Machine-learning estimates, not calculations

1. 4H-SiC, Re_Si-V_Si pair in charge state -2: surrogate r2SCAN migration energy 3.23 eV
2. Cu2O (Pn-3m), interstitial Mo atoms, q = +2, cuprite: estimated HSE06 kinetic barrier to long-range diffusion 0.79 eV